Surrogate-model predictions

ML-predicted HSE06 gives Be in place of one Si atom next to an Y atom occupying a Si site in sinoite (Si2N2O) (remark: shallow levels aren't counted) a ε(-1/-2) measured down from the conduction band edge of 4.44 eV.
ML-estimated HSE06 gives La on Hf's site next to N on O's site in hafnon, HfSiO4 (remark: shallow levels aren't counted) a depth of the -1/-2 level below the CBM of 3.88 eV.
estimated HSE06 gives a single Co interstitial in the first coordination shell of the Si_Ge substitutional defect in alpha-quartz GeO2 (remark: shallow levels aren't counted) a +1/-1 thermodynamic level below the CBM of 0.49 eV.
ML-predicted HSE06 predicts that the Ba_In-In_Ga pair in crystalline InGaZnO4, with Ga and Zn ordered in rows (remark: shallow levels aren't counted) has a transition level below conduction band (0/-1) of 2.22 eV.